# Surrogate-model predictions for possibly hypothetical materials (not calculations)

crystal, symmetry, theory, result
MoN4Zr3, Pm-3m, "ML-r2SCAN, quasi-harmonic to first order", direction-averaged linear expansion coefficient αL(300 K) computed with the r2SCAN functional 7.3 10⁻⁶/K
N7V10, C2/m, "ML-r2SCAN, quasi-harmonic to first order", direction-averaged linear expansion coefficient αL(300 K) computed with the r2SCAN functional 6.3 10⁻⁶/K
Ga3Mg3Sc2, P6_3/mcm, "ML-r2SCAN, quasi-harmonic to first order", direction-averaged linear expansion coefficient αL(300 K) computed with the r2SCAN functional 15.6 10⁻⁶/K
tantala, Pmmn, ML-r2SCAN+rVV10, average linear thermal expansion coefficient at 300 K 2.7 10⁻⁶/K
Ba2PbO4, Pbam, "ML-r2SCAN, quasi-harmonic to first order", direction-averaged linear expansion coefficient αL(300 K) computed with the r2SCAN functional 12.4 10⁻⁶/K
Bi2Ge3O9, P63/m, ML-r2SCAN, average linear thermal expansion coefficient at 300 K 5.0 10⁻⁶/K
Al3Ga, Pm-3n, ML-r2SCAN, average linear thermal expansion coefficient at 300 K 20.7 10⁻⁶/K
O6Pa2Sn, Pbca, ML-r2SCAN, average linear thermal expansion coefficient at 300 K 8.2 10⁻⁶/K
O7STiTl4, P3m1, ML-r2SCAN, average linear thermal expansion coefficient at 300 K 17.2 10⁻⁶/K
Bi4Hf3O18Ti3, P4/mmm, ML-r2SCAN, average linear thermal expansion coefficient at 300 K 7.3 10⁻⁶/K
TaY3Zr2, Immm, "ML-r2SCAN, quasi-harmonic to first order", direction-averaged linear expansion coefficient αL(300 K) computed with the r2SCAN functional 8.1 10⁻⁶/K
Cu2HgO4Rb4, Pbam, "ML-r2SCAN, quasi-harmonic to first order", direction-averaged linear expansion coefficient αL(300 K) computed with the r2SCAN functional 22.8 10⁻⁶/K
Cu2LaY2, Cmcm, "ML-r2SCAN, quasi-harmonic to first order", direction-averaged linear expansion coefficient αL(300 K) computed with the r2SCAN functional 12.7 10⁻⁶/K
Al5Ga6In9Sb20, Pc, ML-r2SCAN+rVV10, average linear thermal expansion coefficient at 300 K 5.9 10⁻⁶/K
BaFeO3, Cm, "ML-r2SCAN, quasi-harmonic to first order", direction-averaged linear expansion coefficient αL(300 K) computed with the r2SCAN functional 13.4 10⁻⁶/K
AlN3Sc4, P6_3/mmc, "ML-r2SCAN, quasi-harmonic to first order", direction-averaged linear expansion coefficient αL(300 K) computed with the r2SCAN functional 8.1 10⁻⁶/K
GaScY, P-62m, "ML-r2SCAN, quasi-harmonic to first order", direction-averaged linear expansion coefficient αL(300 K) computed with the r2SCAN functional 11.0 10⁻⁶/K
Ac3Au3Sb4, I-43d, "ML-r2SCAN, quasi-harmonic to first order", direction-averaged linear expansion coefficient αL(300 K) computed with the r2SCAN functional 14.2 10⁻⁶/K
MgOs3P2, C2/m, "ML-r2SCAN, quasi-harmonic to first order", direction-averaged linear expansion coefficient αL(300 K) computed with the r2SCAN functional 6.8 10⁻⁶/K
CaFe4GaGe3Ta2, P-6m2, ML-r2SCAN, average linear thermal expansion coefficient at 300 K 9.5 10⁻⁶/K
PdTiO4, I41md, ML-r2SCAN, average linear thermal expansion coefficient at 300 K 5.2 10⁻⁶/K
Al6Co2Ge2Mg3Se14, Imma, "ML-r2SCAN, quasi-harmonic to first order", direction-averaged linear expansion coefficient αL(300 K) computed with the r2SCAN functional 9.7 10⁻⁶/K
As2CuFe2O9, P-1, "ML-r2SCAN, quasi-harmonic to first order", direction-averaged linear expansion coefficient αL(300 K) computed with the r2SCAN functional 6.3 10⁻⁶/K
IrTa2O7, Pnma, ML-r2SCAN, average linear thermal expansion coefficient at 300 K 3.0 10⁻⁶/K